Zr$_3$Ir$_3$GeSn$_2$ [#189] by ML-r2SCAN -> lowest bare plasma energy over all polarisations 1.3 eV
MoSnB [Pnma] by ML-r2SCAN -> bandwidth of hyperbolic dispersion 0.00 eV
La$_2$ScSiC [#123] by ML-r2SCAN -> daylight transmittance of a 10 nm film 29 %
ZnCrGe$_2$TeO$_4$ [#11] by ML-r2SCAN+rVV10 -> average sound velocity 2.4 km s⁻¹
FeCoMnO$_6$ [#102] by ML-r2SCAN+U -> vibrational free energy at 100 K 76 meV/atom
Bi$_2$Sb$_3$As$_3$O$_{12}$ [#7], T = 300 K by ML-r2SCAN -> lattice thermal conductivity (k$_L$) 1.0 W m⁻¹ K⁻¹
Sc$_3$MoMn$_7$ [#63] by ML-r2SCAN -> bandwidth of hyperbolic dispersion 0.00 eV
Fe$_3$Pb$_2$ [#127] by ML-r2SCAN -> percentage of solar radiation absorbed by an opaque slab 35 %